Neural-network predictions for possibly hypothetical materials (not calculations):

We ran ML-r2SCAN+rVV10 on Cr4Bi2Te9 (space group P2_1/m) and found that its constant-volume specific heat (Cv, 298 K) is 0.20 kJ/(kg K).
We ran ML-r2SCAN on SrGaP2 (space group Pnma) and found that its highest plasma frequency ωp in any direction is 2.8 eV.
We ran ML-r2SCAN+rVV10 shifted to the HSE06 gap on RbLiTlCl3 (space group P21/m) and found that its limiting efficiency of a 0.5-micrometre-thick solar cell based on the direct absorption spectrum is 0 %.
When SnRh4Ta3 (space group P4/mmm) is calculated with ML-r2SCAN, the stiffness coefficient c12 is 147 GPa.
We ran ML-r2SCAN on MgZrAg (space group P63/mmc) and found that its average interband contribution to Im(ε) in the 800–2500 nm range is 33.
We ran ML-r2SCAN on AuSr2O5 (space group C2) and found that its SOC-corrected formation energy is -1.6 eV atom⁻¹.
We ran ML-r2SCAN on OsO5As (space group C2/c) and found that its energy separation to the next conduction band of the same spin is 0.1 eV.
We ran ML-HSE06 + SOC on In0.625Ga0.375As/Zn0.375Cd0.3125Mg0.3125Se on In0.375Ga0.625As(001) and found that its estimated band gap Eg of Zn0.375Cd0.3125Mg0.3125Se is 2.3 eV.